Surrogate-model predictions

α-quartz SiO<sub>2</sub>, B<sub>i</sub> migration, 1+ charge state | ML-r²SCAN | migration barrier: 1.38 eV
cuprite Cu<sub>2</sub>O, Cr<sub>i</sub> migration, 2+ charge state | ML-predicted HSE | migration barrier: 0.64 eV
tetragonal ZrO<sub>2</sub>, Y<sub>i</sub> migration, 3+ charge state | estimated HSE | migration barrier: 2.6 eV
ordered ferroelectric Hf<sub>0.5</sub>Zr<sub>0.5</sub>O<sub>2</sub>, As<sub>i</sub> migration, 1+ charge state | estimated r²SCAN | migration barrier: 1.23 eV
fluorite-type CaF<sub>2</sub>, Ga<sub>i</sub> migration, 1- charge state | ML-estimated r²SCAN | migration barrier: 0.76 eV
zincblende GaAs, Ta<sub>i</sub> migration, 3+ charge state | ML-estimated r²SCAN | migration barrier: 1.76 eV
orthorhombic YF<sub>3</sub>, Cu<sub>i</sub> migration, 1+ charge state | surrogate r²SCAN | migration barrier: 0.91 eV
CdTe (F-43m), Mn migration by the interstitial mechanism, zinc-blende, charge +3 | ML-HSE | migration barrier: 0.8 eV